Estimates, from a fitted model

# ML-estimated atomic volume [Å³]; ML-estimated bulk modulus [GPa]
Ba2O6SSb (Fm-3m, no. 225), 16.88 49
ordered Hf0.25Ti0.75C, 11.11 240
Al9Fe2Na, 16.08 90
BaLa2NiS5, 23.6 60
AsS4Sc, 23.0 27
SrRu2Ga9, 18.16 90
KLuO8S2, 13.49 44
O4Ta4Te3, 18.16 72